At the ML-r2SCAN with HSE06's shift level, amorphous In0.76Y0.18Ca0.06O0.267N0.802 (remark: a learned potential made the glass; this method failed a lab check) shows a predicted Tauc-plot optical bandgap of 1.69 eV.
At the ML-r2SCAN with HSE06's shift level, amorphous As7Sb41Te52 (at.%) (remark: a learned potential made the glass; this method failed a lab check) shows a predicted Tauc-plot optical bandgap of 0.59 eV.
At the ML-r2SCAN with HSE06's shift level, amorphous Ge19Si49Se32 (at.%) (remark: a learned potential made the glass; this method failed a lab check) shows a predicted Tauc-plot optical bandgap of 1.24 eV.
At the ML-r2SCAN with HSE06's shift level, amorphous Hf0.75Al0.15Si0.1O0.77N0.77 (remark: a learned potential made the glass; this method failed a lab check) shows a predicted Tauc-plot optical bandgap of 3.46 eV.
According to ML-r2SCAN with HSE06's shift, amorphous ZrO2–TiO2 (82 mol% ZrO2, 18 mol% TiO2) (remark: a learned potential made the glass; this method failed a lab check) has a predicted Tauc-plot optical bandgap of 4.44 eV.
According to ML-r2SCAN with HSE06's shift, amorphous Ge28Te35Se37 (at.%) (remark: a learned potential made the glass; this method failed a lab check) has a predicted Tauc-plot optical bandgap of 0.93 eV.
According to ML-r2SCAN with HSE06's shift, amorphous Ge38Si32Al10Se20 (remark: a learned potential made the glass; this method failed a lab check) has a predicted Tauc-plot optical bandgap of 1.05 eV.
At the ML-r2SCAN with HSE06's shift level, amorphous Si0.72Al0.28O0.93N0.62 (remark: a learned potential made the glass; this method failed a lab check) shows a predicted Tauc-plot optical bandgap of 5.38 eV.
According to ML-r2SCAN with HSE06's shift, amorphous (TiO2)0.788(Nb2O5)0.115(Ta2O5)0.097 (remark: a learned potential made the glass; this method failed a lab check) has a predicted Tauc-plot optical bandgap of 4.09 eV.
According to ML-r2SCAN with HSE06's shift, amorphous Si0.66Al0.34O1.4N0.287 (remark: a learned potential made the glass; this method failed a lab check) has a predicted Tauc-plot optical bandgap of 5.89 eV.
At the ML-r2SCAN with HSE06's shift level, amorphous (Al2O3)0.437(La2O3)0.151(SrO)0.222(SiO2)0.19 (remark: a learned potential made the glass; this method failed a lab check) shows a predicted Tauc-plot optical bandgap of 6.07 eV.
According to ML-r2SCAN with HSE06's shift, amorphous Sb26Se44Hf25Ag5 (remark: a learned potential made the glass; this method failed a lab check) has a predicted Tauc-plot optical bandgap of 1.40 eV.
According to ML-r2SCAN with HSE06's shift, amorphous Hf67Au23Al10 oxide (remark: a learned potential made the glass; this method failed a lab check) has a predicted Tauc-plot optical bandgap of 4.04 eV.
At the ML-r2SCAN with HSE06's shift level, amorphous Ge16Si41Se43 (at.%) (remark: a learned potential made the glass; this method failed a lab check) shows a predicted Tauc-plot optical bandgap of 1.42 eV.
According to ML-r2SCAN with HSE06's shift, amorphous (SnO2)0.529(Ga2O3)0.221(La2O3)0.176(Y2O3)0.074 (remark: a learned potential made the glass; this method failed a lab check) has a predicted Tauc-plot optical bandgap of 3.55 eV.
At the ML-r2SCAN with HSE06's shift level, glassy Zr0.51Al0.49O0.9N0.57 (remark: a learned potential made the glass; this method failed a lab check) shows a predicted Tauc-plot optical bandgap of 3.56 eV.
At the ML-r2SCAN with HSE06's shift level, amorphous In2O3–ZnO–SnO2 (36.1 mol% In2O3, 43.5 mol% ZnO, 20.4 mol% SnO2) (remark: a learned potential made the glass; this method failed a lab check) shows a predicted Tauc-plot optical bandgap of 1.97 eV.
According to ML-r2SCAN with HSE06's shift, amorphous Se64Pd36 oxynitride with 13% N (remark: a learned potential made the glass; this method failed a lab check) has a predicted Tauc-plot optical bandgap of 3.27 eV.
According to ML-r2SCAN with HSE06's shift, amorphous Sb14As11Te75 (remark: a learned potential made the glass; this method failed a lab check) has a predicted Tauc-plot optical bandgap of 0.53 eV.
At the ML-r2SCAN with HSE06's shift level, amorphous Ti89Te11 oxide (remark: a learned potential made the glass; this method failed a lab check) shows a predicted Tauc-plot optical bandgap of 3.81 eV.
At the ML-r2SCAN with HSE06's shift level, amorphous Hf94Al6 oxynitride with 63% N (remark: a learned potential made the glass; this method failed a lab check) shows a predicted Tauc-plot optical bandgap of 3.04 eV.
At the ML-r2SCAN with HSE06's shift level, amorphous Si71Al24B5 oxynitride with 48% N (remark: a learned potential made the glass; this method failed a lab check) shows a predicted Tauc-plot optical bandgap of 5.20 eV.
At the ML-r2SCAN with HSE06's shift level, amorphous In22Ge19P17Se42 (at.%) (remark: a learned potential made the glass; this method failed a lab check) shows a predicted Tauc-plot optical bandgap of 0.98 eV.
At the ML-r2SCAN with HSE06's shift level, amorphous (SiO2)0.773(B2O3)0.136(SnO2)0.091 (remark: a learned potential made the glass; this method failed a lab check) shows a predicted Tauc-plot optical bandgap of 5.69 eV.